Learned estimates of DFT results for real and hypothetical materials (not first-principles results):

monoclinic Sb₄O₂S₃ (P2₁, no. 4) by ML-r²SCAN+rVV10 => formation energy per atom -0.66 eV atom⁻¹